These calculated values have been blurred a little, so none is exact.

Approximate r2SCAN puts the migration barrier (in all three dimensions) for bromine interstitial migration in cuprite Cu2O (-1 charge state) (remark: The lowest form's or the saddle's largest moves, in the smaller cell and then in HSE06, add up to over 0.8 Å, so HSE06's value is less sure) at 0.8 eV.
The approximate HSE06 value of the migration barrier (in all three dimensions) for In migration by the interstitial mechanism in MgO (Fm-3m, rock-salt, charge +3) (remark: In r2SCAN a form with the displaced host atom further from the guest, or the host further rearranged, lies up to 0.9 eV below the lowest compact form) is 1.7 eV.
The short answer is that the approximate r2SCAN migration barrier (in all three dimensions) for hafnium interstitial migration in zinc-blende BAs (neutral) is 2.2 eV.
For hydrogen interstitial migration in zinc-blende CdTe (-1 charge state), the migration barrier (in all three dimensions) expected from approximate r2SCAN is 0.86 eV.
What does approximate HSE06 give for the migration barrier (in all three dimensions) of silver interstitial migration in zinc-blende InP (+1 charge state)? 0.19 eV.
Note on zirconium interstitial migration in zinc-blende ZnSe (+2 charge state, unpaired electrons: 2) (remark: The search reached its limit of time before it had tried every likely hop, so a lower path is likelier than usual; If the spin changes on the way, to 0 unpaired electrons, the barrier in r2SCAN could be as low as 0.74 eV; If the spin changes on the way, to 0 unpaired electrons, the barrier in HSE06 could be as low as 0.90 eV): migration barrier (in all three dimensions) with approximate HSE06 is about 1.66 eV.
As for molybdenum interstitial migration in corundum Al2O3 (+3 charge state, unpaired electrons: 3) (remark: 1 of the search's elastic bands or relaxations gave no result, which could hide a lower path), the migration barrier (along [0 0 1]) with approximate HSE06 comes out at 3.88 eV.
